# Properties predicted by machine learning for known or invented materials

Calculations on amorphous Si₀.₇₃Zr₀.₂₇OxNy (N/(N+O) = 0.12) with ML-r²SCAN+rVV10 (remark: a learned potential made the glass) yield an avg. CN of cations of 4.42.
With ML-r²SCAN+rVV10, we obtain for amorphous (In2O3)0.557(WO3)0.261(Ga2O3)0.122(Al2O3)0.061 (remark: a learned potential made the glass) an avg. CN of cations of 5.39.
Calculations on amorphous Si91Sr9 oxynitride with 33% N with ML-r²SCAN+rVV10 (remark: a learned potential made the glass) yield an avg. CN of cations of 4.23.
With ML-r²SCAN+rVV10, we obtain for amorphous Hf0.77Al0.17Zr0.06O0.288N1.084 (remark: a learned potential made the glass) an avg. CN of cations of 5.38.
With ML-r²SCAN+rVV10, we obtain for amorphous Y0.61Sc0.24Zr0.1Hf0.05O1.05N0.35 (remark: a learned potential made the glass) an avg. CN of cations of 5.75.
With ML-r²SCAN+rVV10, we obtain for amorphous (Y2O3)0.321(Al2O3)0.206(HfO2)0.382(BaO)0.092 (remark: a learned potential made the glass) an avg. CN of cations of 5.91.
Calculations on amorphous Nb0.61Ba0.21B0.18O0.726N0.853 with ML-r²SCAN+rVV10 (remark: a learned potential made the glass) yield an avg. CN of cations of 5.31.
Calculations on amorphous (ZnO)0.49(WO3)0.19(GeO2)0.16(SiO2)0.16 with ML-r²SCAN+rVV10 (remark: a learned potential made the glass) yield an avg. CN of cations of 4.41.
Calculations on amorphous (Ta2O5)0.318(ZrO2)0.378(HfO2)0.27(Y2O3)0.034 with ML-r²SCAN+rVV10 (remark: a learned potential made the glass) yield an avg. CN of cations of 6.18.
With ML-r²SCAN+rVV10, we obtain for amorphous (Ta2O5)0.481(SiO2)0.311(TeO2)0.207 (remark: a learned potential made the glass) an avg. CN of cations of 5.02.
Calculations on amorphous In77Al23 oxynitride with 5% N with ML-r²SCAN+rVV10 (remark: a learned potential made the glass) yield an avg. CN of cations of 5.30.
Calculations on amorphous Al52Si30P18 oxide with ML-r²SCAN+rVV10 (remark: a learned potential made the glass) yield an avg. CN of cations of 4.17.
With ML-r²SCAN+rVV10, we obtain for amorphous (Ta2O5)0.481(Bi2O3)0.333(WO3)0.148(Al2O3)0.037 (remark: a learned potential made the glass) an avg. CN of cations of 5.61.
Calculations on amorphous (Bi2O3)0.72(Ta2O5)0.28 with ML-r²SCAN+rVV10 (remark: a learned potential made the glass) yield an avg. CN of cations of 5.53.
With ML-r²SCAN+rVV10, we obtain for amorphous N54Si25Y21 oxynitride with 17% N (remark: a learned potential made the glass) an avg. CN of cations of 4.67.
With ML-r²SCAN+rVV10, we obtain for amorphous (Al2O3)0.414(ZrO2)0.438(B2O3)0.148 (remark: a learned potential made the glass) an avg. CN of cations of 4.88.
With ML-r²SCAN+rVV10, we obtain for amorphous La0.6Zr0.4O0.493N0.805 (remark: a learned potential made the glass) an avg. CN of cations of 5.56.
Calculations on amorphous Si₀.₄₅In₀.₃₂Ta₀.₁₂Ca₀.₁₁OxNy (N/(N+O) = 0.51) with ML-r²SCAN+rVV10 (remark: a learned potential made the glass) yield an avg. CN of cations of 4.84.
With ML-r²SCAN+rVV10, we obtain for amorphous (Al2O3)0.439(SrO)0.561 (remark: a learned potential made the glass) an avg. CN of cations of 5.07.
With ML-r²SCAN+rVV10, we obtain for amorphous (SiO2)0.435(P2O5)0.176(TiO2)0.2(ZrO2)0.188 (remark: a learned potential made the glass) an avg. CN of cations of 4.49.
Calculations on amorphous Al0.37Zr0.29Mg0.23Hf0.11O0.894N0.461 with ML-r²SCAN+rVV10 (remark: a learned potential made the glass) yield an avg. CN of cations of 4.98.
With ML-r²SCAN+rVV10, we obtain for amorphous (Ta2O5)0.408(HfO2)0.462(Al2O3)0.131 (remark: a learned potential made the glass) an avg. CN of cations of 5.70.
Calculations on amorphous Ga₀.₈₁Sn₀.₁₉O₁.₅₉₅ with ML-r²SCAN+rVV10 (remark: a learned potential made the glass) yield an avg. CN of cations of 4.90.
Calculations on amorphous (TeO2)0.62(TiO2)0.2(ZnO)0.18 with ML-r²SCAN+rVV10 (remark: a learned potential made the glass) yield an avg. CN of cations of 4.36.